Machine-learning estimates, not calculations

compound  method  remark  result
titanium dioxide (110) (P42/mnm) on a tetragonal HgCdTe2 (100) [zincblende (110)] substrate  surrogate r²SCAN+rVV10  -  work of separation per unit area 0.5 J/m²
aluminum (111) deposited on indium oxide (110) (bixbyite type)  surrogate r²SCAN+rVV10  this method failed a lab check: a work of adhesion's change between two substrates  interface separation energy 2 J/m²
fcc palladium (110) on a cubic cobalt monosilicide (100) substrate  surrogate r²SCAN+rVV10  -  work of separation per unit area 3.9 J/m²
orthorhombic vanadium monoboride (010) on an α-ThSiO4 (110) substrate  surrogate r²SCAN+rVV10  this method failed a lab check: work of separation  work of separation per unit area 1.8 J/m²
hexagonal samarium (0001) on a hexagonal Ru7B3 (0001) substrate  surrogate r²SCAN+rVV10  -  work of separation per unit area 4.6 J/m²
tetragonal tin (100) on a cubic calcium (100) substrate  surrogate r²SCAN+rVV10  -  work of separation per unit area 1.6 J/m²
α-Ga (111) on an orthorhombic chromium monoboride (010) substrate  surrogate r²SCAN+rVV10  -  work of separation per unit area 4 J/m²
P4/mmm TaRu(111) on Fd-3m TiW(110) [bcc (110)]  surrogate r²SCAN+rVV10  -  work of separation per unit area 4.9 J/m²
cubic Ta3Al2C (110) on a 1:2 ordered perovskite barium magnesium niobate (11-20) substrate  surrogate r²SCAN+rVV10  this method failed a lab check: work of separation  work of separation per unit area 2.2 J/m²
hexagonal terbium (0001) on a fluorite-type nickel disilicide (111) substrate  surrogate r²SCAN+rVV10  -  work of separation per unit area 3.8 J/m²
Td-TaIrTe4 (001) on an α-Li3N (11-20) substrate  surrogate r²SCAN+rVV10  this method failed a lab check: work of separation  work of separation per unit area 1 J/m²
rhodium (111) deposited on silicon nitride (0001) (β-silicon nitride type)  surrogate r²SCAN+rVV10  this method failed its lab check  interface separation energy 2.7 J/m²
orthorhombic Cu2SnTe3 (010) on a rock-salt thorium monophosphide (100) substrate  surrogate r²SCAN+rVV10  -  work of separation per unit area 0.9 J/m²
potassium (110) deposited on V-terminated A15-structured trivanadium silicide (001)  surrogate r²SCAN+rVV10  this method has passed no lab check, and failed one on pairs that react  interface separation energy 0.9 J/m²
Fm-3m ThN(100) on C2/c BiVO4(010)  surrogate r²SCAN+rVV10  this method failed a lab check: work of separation  work of separation per unit area 2.5 J/m²
cubic magnesium aluminate (110) on an orthorhombic strontium stannate (001) substrate  surrogate r²SCAN+rVV10  -  work of separation per unit area 2.8 J/m²
ruthenium (0001) deposited on B-terminated CuAl2-structured ditungsten boride (001)  surrogate r²SCAN+rVV10  this method has passed no lab check, and failed one on pairs that react  interface separation energy 5 J/m²
hexagonal LaCu2 (10-10) on an orthorhombic lanthanum indate (100) substrate  surrogate r²SCAN+rVV10  this method failed a lab check: work of separation  work of separation per unit area 2.2 J/m²
tetragonal Mo3B2 (110) on a trigonal SrMg2Sb2 (0001) substrate  surrogate r²SCAN+rVV10  this method failed a lab check: work of separation  work of separation per unit area 1.9 J/m²
palladium (001) deposited on Pt-terminated delafossite-structured PtCoO2 (0001)  surrogate r²SCAN+rVV10  this method has passed no lab check, and failed one on pairs that react  interface separation energy 4.8 J/m²
cubic strontium titanate (110) on a rhombohedral AgScO2 (0001) substrate  surrogate r²SCAN+rVV10  -  work of separation per unit area 1 J/m²
hexagonal ruthenium (10-11) on an antiperovskite Ti3AlN (110) substrate  surrogate r²SCAN+rVV10  -  work of separation per unit area 5.5 J/m²
Imma BaAg2(011) on P6322 Ni3N(10-11)  surrogate r²SCAN+rVV10  -  work of separation per unit area 2.2 J/m²
Pnma Cr3C2(101) on P63/mmc Nb2AlC(0001)  surrogate r²SCAN+rVV10  -  work of separation per unit area 5.3 J/m²